These calculated values have been blurred a little, so none is exact

{"compound": "Ge", "space_group": "Fd-3m", "system": "Ti interstitial, q = +1, diamond-cubic, unpaired electrons: 3", "method": "approximate HSE06", "hopping barrier for long-range diffusion (in all three dimensions) [eV]": 1.76}
{"compound": "zinc-blende ZnS", "system": "vacancy-mediated In_Zn (V_Zn partner) with charge -1", "method": "approximate r2SCAN", "energy barrier for diffusion (excluding formation) (in all three dimensions) [eV]": 0.97}
{"compound": "fluorite-type CoSi2", "system": "P_Si + V_Si complex", "method": "approximate r2SCAN", "migration enthalpy (in all three dimensions) [eV]": 2.4}
{"compound": "GaAs", "space_group": "F-43m", "system": "Al_Ga + V_Ga complex [-3], zinc-blende", "method": "approximate HSE06", "migration energy (in all three dimensions) [eV]": 2.2}
{"compound": "cuprite Cu2O", "system": "interstitial Ni with charge 0", "method": "approximate r2SCAN", "remark": "At the highest saddle the closed shell isn't the lowest electronic state", "diffusion barrier (in all three dimensions) [eV]": 0.14}
{"compound": "MgO", "system": "Cd_Mg with a neighbouring V_Mg with charge -2, rock-salt", "method": "approximate HSE06", "migration barrier (in all three dimensions) [eV]": 2.09}
{"compound": "ZrO2", "space_group": "P21/c", "system": "Na_i^+1, monoclinic", "method": "approximate r2SCAN", "activation energy for migration (within the (-1 0 2) plane) [eV]": 2.46}
{"compound": "β-Si3N4", "system": "Mn_i in the +2 charge state, unpaired electrons: 5", "method": "approximate HSE06", "rate-limiting migration barrier (along [0 0 1]) [eV]": 0.24}